La3Tl3VAg2F24 in C2/c / ML-r2SCAN+U and HSE06 / electronic polarisability 39.3 Å³ per formula unit
Ba8Sb4AtBr3 in P21 / ML-DFT-HSE06 / electronic polarisability 85 Å³ per formula unit